Note: every value here is a machine-learned estimate of the named method's result; none was calculated or measured. Some random noise has been added.

The segregation energy (energy change on moving the dopant from inside the semiconductor to its most stable interface site) that ML-predicted r2SCAN assigns to a single W interstitial sitting between the CuGa2 film and the Si(111) surface (remark: an idealized interface) is -1.44 eV.
With exchange and correlation described by ML-predicted r2SCAN, the segregation energy (final minus initial energy as the dopant leaves the semiconductor interior for the best interface site) for P occupying one Si site at the junction of Rh and SiGe(001) (remark: an idealized interface) is -0.9 eV.
For an interface between NiSi and SiGe(110) containing Se on the Si sublattice (remark: an idealized interface), ML-predicted r2SCAN gives the dopant segregation energy as -1.47 eV.
This section concerns the B_Si substitutional defect at the interface of Si(001) with an overlayer of Er5Si3 (remark: an idealized interface), whose segregation energy (energy change on moving the dopant from inside the semiconductor to its most stable interface site) in ML-predicted r2SCAN is -0.94 eV.
Result for ErSi on Si(110) with an interstitial Al atom at the interface (remark: an idealized interface), ML-predicted r2SCAN level, best-site segregation energy (interface minus semiconductor interior): -1.3 eV.
Based on ML-predicted r2SCAN, the segregation energy (best interface site versus semiconductor bulk, negative values favour pile-up) for an extra Na atom between lattice sites at the Si(001) face beneath a layer of Mo2B (remark: an idealized interface) is estimated at -1.4 eV.
Within the ML-predicted r2SCAN approximation, the best-site segregation energy (interface minus semiconductor interior) for a single B atom replacing Si at the plane of contact between NbNi3 and SiGe(001) (remark: an idealized interface) takes the value -0.9 eV.
